Crystal; Theory; Predicted Eg(first layer) [eV]
ZnS0.5625Te0.4375–In0.25Al0.4375Ga0.3125As heterointerface, (001) orientation, at the in-plane lattice constant of Ge; ML-HSE06 with spin–orbit coupling; 2.13
MgS/Zn0.375Cd0.625S on Sn(001); ML-HSE06 with spin–orbit coupling; 3.47
In0.25Ga0.75As–AlAs0.3125P0.6875 heterointerface, (110) orientation, at the in-plane lattice constant of In0.375Al0.3125Ga0.3125P; ML-HSE06 with spin–orbit coupling; 0.96
In0.8125Ga0.1875As–In0.625Ga0.375P heterointerface, (001) orientation, at the in-plane lattice constant of GaAs; ML-HSE06 with spin–orbit coupling; 0.445
InP–Cd0.0625Mg0.9375S heterointerface, (001) orientation, at the in-plane lattice constant of InP; ML-HSE06 with spin–orbit coupling; 1.40
Al0.375Ga0.625As0.4375P0.5625–Zn0.8125Mg0.1875Se heterointerface, (001) orientation, at the in-plane lattice constant of GaAs0.5625P0.4375; ML-HSE06 with spin–orbit coupling; 2.05
Al0.6875Ga0.3125As–Al0.25Ga0.75As0.625Sb0.375 heterointerface, (110) orientation, at the in-plane lattice constant of GaSb; ML-HSE06 with spin–orbit coupling; 0.65
ZnS0.5Te0.5–In0.5625Al0.4375As0.5625P0.4375 heterointerface, (001) orientation, at the in-plane lattice constant of In0.25Al0.75P; ML-HSE06 with spin–orbit coupling; 2.11